Surrogate-model predictions

[estimated HSE06] CuAu-I ordered InGaAs2, interstitial F directly beside the Na_i defect, an ordered alloy: neutral binding energy = 1.09 eV
[estimated HSE06] wurtzite ZnO (P63mc), N_O-Sn_Zn pair: binding energy for all-neutral constituents = 2.73 eV
[ML-HSE06] o-HfO2 (Pca21), complex of Li on the Hf site and Li on the Hf site (remark: shallow levels aren't counted): thermodynamic +1/0 level above the valence band = 0.68 eV
[ML-HSE06] β-Ga2O3, extra, interstitial nitrogen atom beside chlorine in place of one oxygen atom (remark: shallow levels aren't counted): transition level above valence band (+3/+2) = 0.74 eV
[ML-estimated HSE06] zinc-blende InP, Hf_In-Zn_In pair: pair binding energy for a Fermi level at the conduction band's bottom = 0.3 eV
[ML-predicted HSE06] diamond, Al_C-O_i pair: complex binding energy with E_F at the valence band's top = 3.23 eV
[ML-predicted r2SCAN] rock-salt TaC, vacancy-mediated Ag_Ta (V_Ta partner): migration enthalpy = 4.42 eV
[surrogate HSE06] monoclinic ZrO2, nearest-neighbour configuration of P occupying one Zr site and the O vacancy (remark: shallow levels aren't counted): thermodynamic charge transition level (-1/-2) from the valence band = 4.62 eV